Properties predicted by machine learning for materials that may not exist.

NpNi2Si2 (I4/mmm) by ML-r2SCAN → absorptive part ε2 of the complex permittivity for 633 nm light 13